Machine-learning estimates for possibly hypothetical materials

1. amorphous 35.1In2O3·45.9ZnO·18.9SnO2: ML-r2SCAN+rVV10 (remark: a learned potential made the glass) formation energy E_f -1.7 eV atom⁻¹
2. a-Fe45H55 (mass density 2.102 g cm⁻³): ML-r2SCAN+rVV10 (remark: a learned potential made the glass) formation energy E_f 0.2 eV atom⁻¹
3. amorphous Si58Al24Sr18 oxide: ML-r2SCAN+rVV10 (remark: a learned potential made the glass) formation energy E_f -3.1 eV atom⁻¹
4. amorphous Hf58Y30La12 oxide: ML-r2SCAN+rVV10 (remark: a learned potential made the glass) formation energy E_f -3.8 eV atom⁻¹
5. amorphous Ge20Bi40As40: ML-r2SCAN+rVV10 (remark: a learned potential made the glass) formation energy E_f 0.0 eV atom⁻¹
6. amorphous Sb73Sn22Na5 oxide: ML-r2SCAN+rVV10 (remark: a learned potential made the glass) formation energy E_f -1.5 eV atom⁻¹
7. amorphous 92.3In2O3·7.7TiO2: ML-r2SCAN+rVV10 (remark: a learned potential made the glass) formation energy E_f -1.8 eV atom⁻¹
8. amorphous 93GeO2·7BaO: ML-r2SCAN+rVV10 (remark: a learned potential made the glass) formation energy E_f -1.8 eV atom⁻¹